Machine-learning estimates, not calculations

hexagonal La2O3, pair made of a Hf-for-La substitution and an interstitial Co atom (Hf_{La}–Co_{i}) / ML-hybrid DFT (HSE06) / binding energy Eb (> 0 is attractive) for (Hf_{La}-Co_{i})⁻ from Hf_{La}⁰ + Co_{i}⁻ 0.65 eV
hexagonal GaN, pair made of an Y-for-Ga substitution and an interstitial O atom (Y_{Ga}–O_{i}) / estimated hybrid DFT (HSE06) / binding energy Eb (> 0 is attractive) for (Y_{Ga}-O_{i})⁰ from Y_{Ga}⁰ + O_{i}⁰ 0.54 eV